A fitted model's guesses for real and hypothetical materials:

Q: What does ML-r²SCAN give for Cu6SnSi (space group Pmm2)?
A: The product of resistivity and electron mean free path along the least favourable axis is 12.1 ×10⁻¹⁶ Ω m².

Q: What does ML-r²SCAN give for Ba4Sc2Hf2O11 (space group P4/mmm)?
A: The valence band DOS mass is 3.75 m0.